Estimates for ideal, clean interfaces

According to surrogate r2SCAN+rVV10, a film of cubic ZrMo$_{2}$(110) on cubic Ir$_{2}$P(100) has a work of separation (WoS) of 6.13 J m-2. At the surrogate r2SCAN+rVV10 level, a film of cubic YPt$_{3}$(110) on hexagonal AlB$_{2}$(10$\bar{1}$1) shows a work of separation (WoS) of 4.1 J m-2.